Task: estimate the ML-r²SCAN+rVV10 result for 1L-GeS in contact with Ru(0001).
Answer: unrelaxed interfacial cleavage energy 2.50 J m⁻²

Task: estimate the ML-DD-RSH-CAM with spin-orbit coupling result for Mg₂Cd₇Ga₇SnSb₇S₁₁ in #2.
Answer: predicted band gap Eg 1.04 eV

Task: estimate the ML-DFT-r2SCAN result for the dilute limit of Rh doping in elemental silver.
Answer: solution energy E_sol (elemental solute reference) 0.75 eV

Task: estimate the ML-DFT-HSE06 result for the (10-12) surface of Mg6MnN5 in P63/mcm (from the bulk band edges).
Answer: IP 4.23 eV